Machine-learning estimates, not calculations

{"compound": "NiSi2(110)/YPtSb(110)", "method": "ML-estimated r2SCAN+rVV10", "remark": "this method failed a lab check: work of separation", "work of separation [J/m²]": 1.9}